formula, symmetry, system, method, remark, result
NiCo₈Ge, Cmmm, "Co–Ge antisite pair, charge: 0", ML-r2SCAN, -, energy to exchange two nearby atoms -0.12 eV
tin disulfide (0001) [P-3m1] deposited on barium zincate (01-12) [P3₁21], -, -, ML-r²SCAN+rVV10 with HSE06 band edges, -, valence offset (film less substrate) -0.62 eV
BaZnF4, I4/mcm, "Zn and Ba on each other's sites, charge: 0", ML-r2SCAN, -, energy to exchange two nearby atoms 2.05 eV
GaTa₅B₂ (111), I4/mcm, -, ML-r2SCAN, -, surface energy 3.13 J/m2
NiBi2 on InGaAs2(001), -, -, ML-r2SCAN, -, interface energy 0.49 J/m²
K₁₂Ta₄Si₃Pb₅O₂₇, P-3m1, "Pb vacancy migration, ion charge: 2, path: the easiest", ML-HSE06 on a learned potential's paths, -, migration barrier 1.87 eV
Sc3RhO, Cmcm, -, ML-r2SCAN, -, plasma frequency 2.47 eV
"tungsten-titanium-hafnium-boron amorphous alloy (61 at.% W, 11 at.% Ti, 11 at.% Hf and 17 at.% B)", -, -, ML-r2SCAN, a learned potential made the glass; the modulus is about 15% above a fully relaxed glass's, Young's modulus 208 GPa
Nb₆Ta₂Ti, C2/m, -, ML-r2SCAN, -, plasma frequency 5.41 eV
"crystalline vanadium nitride/a-HfO₂ interface, with 4.5 O/nm² at the interface", -, -, ML-r2SCAN, a learned potential made the glass; this method failed a lab check, effective work function 5.30 eV
AlFe₃Ti₂ (11-1), Cm, -, an ML model of the study of adsorption in HSE06+D4 (starting from r²SCAN's structures), -, adsorption energy of H by HSE06+D4 -1.08 eV
Tl₂MnMgNa₂Br₈, P-3, -, ML-r2SCAN, -, static dielectric constant 11.7